Machine-learning estimates, not calculations

- cubic PrB6(111) on top of α-Tl(0001): surrogate r2SCAN+rVV10 work per unit area to separate the interface into two free surfaces 0.85 J m⁻²
- B2 YbIn(100) on top of C15 PrPt2(110): surrogate r2SCAN+rVV10 work per unit area to separate the interface into two free surfaces 3 J m⁻²
- hexagonal TlInS2(0001) on top of orthorhombic Ag3AsS4(010): surrogate r2SCAN+rVV10 work per unit area to separate the interface into two free surfaces 0.36 J m⁻²
- tetragonal NiSi3P4(100) on top of tetragonal Ba4As2O(001): surrogate r2SCAN+rVV10 work per unit area to separate the interface into two free surfaces 1.08 J m⁻²
- hexagonal BeO(0001)A on top of hexagonal GaN(10-10): surrogate r2SCAN+rVV10 work per unit area to separate the interface into two free surfaces 1.65 J m⁻²
- B1 KF(100) on top of rhombohedral Ba2NF(10-14): surrogate r2SCAN+rVV10 work per unit area to separate the interface into two free surfaces 0.38 J m⁻²
- monoclinic tungsten trioxide-structured WO3(001)/Ba(110) interface: surrogate r2SCAN+rVV10 (remark: this method failed a lab check: a work of adhesion's change between two substrates) reversible work per unit area to separate the interface into two free surfaces 2.57 J m⁻²
- P42/mmc PtS(101) on Fm-3m BaO(100): surrogate r2SCAN+rVV10 work per unit area to separate the interface into two free surfaces 0.51 J m⁻²